Values estimated by a neural network (not calculations).

## TiTl on amorphous ZrO2 with 4.5 O/nm² between them
ML-r2SCAN results
remark: a learned potential made the glass
unrelaxed W_sep: 3.3 J/m²

## Ru3Pt on amorphous Al2O3 with 4.5 O/nm² between them
ML-r2SCAN results
remark: a learned potential made the glass
unrelaxed W_sep: 1.7 J/m²

## CdPb in contact with HfO2
ML-r2SCAN results
remark: a learned potential made the glass
unrelaxed W_sep: 0.3 J/m²

## Tc in contact with HfO2, with 4.5 interfacial O atoms per nm²
ML-r2SCAN results
remark: a learned potential made the glass
unrelaxed W_sep: 2.7 J/m²

## Co3Mo on amorphous Al2O3
ML-r2SCAN results
remark: a learned potential made the glass
unrelaxed W_sep: 1.8 J/m²

## IrSb on amorphous ZrO2
ML-r2SCAN results
remark: a learned potential made the glass
unrelaxed W_sep: 0.2 J/m²

## crystalline V in contact with HfSiO4, with 2 interfacial O atoms per nm²
ML-r2SCAN results
remark: a learned potential made the glass
unrelaxed W_sep: 2.4 J/m²

## largely disordered MoTl in contact with Al2O3, with 4.5 interfacial O atoms per nm²
ML-r2SCAN results
remark: a learned potential made the glass
unrelaxed W_sep: 1.8 J/m²

## crystalline Mo3Hf in contact with ZrO2, with 7 interfacial O atoms per nm²
ML-r2SCAN results
remark: a learned potential made the glass
unrelaxed W_sep: 3.3 J/m²

## crystalline Al3Zr on amorphous HfO2 with 2 O/nm² between them
ML-r2SCAN results
remark: a learned potential made the glass
unrelaxed W_sep: 2.6 J/m²

## HfIr on amorphous Al2O3 with 7 O/nm² between them
ML-r2SCAN results
remark: a learned potential made the glass
unrelaxed W_sep: 3.3 J/m²

## Ta3Sn in contact with ZrO2
ML-r2SCAN results
remark: a learned potential made the glass
unrelaxed W_sep: 1.4 J/m²